Estimates, from a fitted model

# ML-estimated static dielectric constant; ML-estimated heat conductivity [W/mK]
CdAg₁₀Te₂P₂O₉ | 12.0 0.52
Ho₂W₂O₇ | 19.2 3.57
TbTiNbO₆ | 28.3 2.11
Pbcn YbSnTaO₆ | 18.8 4.43
V₂Co₂S₂O₁₁ | 8.4 2.73
CsH₂SeNO₃ | 6.1 0.80
C2/c SrGePt₀.₈Rh₀.₂O₅ | 10.9 2.52
CoTe₄Sb₂ | 63 1.09
Rb2Lu2CO2 | 14.8 2.00
Ba₀.₆La₀.₀₃₆NbInCu₁.₄O₆.₀₅ | 33.2 2.45
F-43m CuBr₀.₉₉Cl₀.₀₁ | 7.1 0.99
Ba2Tb0.6Ce0.018Pr0.4NbO6.04 | 43.8 1.69
Ti₃SnO₈ | 47.2 7.2
Be₀.₄₅Zn₀.₅₅O | 8.2 16.5
YVTe₄ | 15.6 2.52
HgPbBr₃Cl | 21.5 0.291
Ag₀.₉Na₀.₁F | 9.4 0.69
Sb₁₂SiO₂₀ | 23.0 1.43
SrTaAlO₅ | 24.5 2.45
Sr6ZrO8 | 13.0 2.68
Cu₁.₈Ag₀.₂HgGeS₄ | 13.4 1.22
Eu₂MnCoO₅ | 18.1 3.16
La₂CaC₂O₈ | 12.5 1.83
HoTiPO₆ | 15.1 3.31
Cs₃Fe₂O₄ | 12.1 1.84
BaGeN₂O₈ | 7.7 2.17
RbVH2O4 | 7.4 1.34
ScMg₂TaO₆ | 17.4 4.97
Sr₂CoGe₂Se₇ | 10.9 0.87
NdCsTa₂Se₇ | 26.6 0.496
NaMg0.91Zn0.09PO4 | 7.3 2.56
Mg₂Cu(ClTe)₂ | 9.1 1.30